Estimates, from a fitted model

Columns: ML-estimated forbidden gap [eV]; ML-estimated electronic permittivity; ML-estimated modulus of elasticity [GPa]
NaPd0.3Pt0.7N, 0.73 9.2 100
MnV2H4O8, 2.11 3.78 67
Cs6CoSb2Br9Cl5, 2.26 3.29 16
Te0.9Se0.1, 0.47 23.7 41
GaP0.98C0.02 (F-43m), 2.17 9.3 140
Ca7As6WO25, 4.29 3.10 100
ZnAg2S2, 1.68 7.3 54
hexagonal Ag2Al2Bi2I8Se3 (No. 190), 1.57 6.5 21
SbCo2Se4, 0.44 18.2 100
monoclinic MgGeSbP (No. 9), 1.37 9.9 65
Cs2Te0.92Pt0.08Cl6, 2.47 3.41 16
CdO0.97F0.03, 2.56 5.1 120
KNa2SbTeSe3, 1.75 5.6 18
tetragonal BaCdO6Ti2 (No. 99), 3.37 5.3 170
NaCeS2, 2.33 4.43 67
As2O2.82F0.18, 4.03 3.63 38
Cu2.91Pd0.09Sb6S10I, 1.27 11.0 45
KSiPS5, 3.38 4.27 29
CsYbZr3O8, 3.71 3.82 150
Ta0.8SnIrBr0.2, 1.55 14.1 170
La4InAlS9, 2.79 6.0 72
KGdSnS4, 2.60 5.1 36
Sr5Hf2N6, 1.79 5.6 110
tetragonal Ag2Mg0.15Cd0.85GeTe4 (No. 121), 0.77 10.4 38
Cs0.1Rb0.9SnI3, 1.56 5.6 18
Eu2BeP2, 0.72 10.3 100
tetragonal SrIr4In2P4 (No. 121), 0.41 19.3 160
orthorhombic HoFeS3 (No. 62), 0.77 9.7 100
Al0.6TlGa0.4Se2, 1.78 7.6 39
K0.4Cs0.6CdCO3F, 5.04 2.56 62
NdIn2.82Ir0.18S6, 1.18 8.0 73
Cl6Pb4Se, 2.89 5.8 32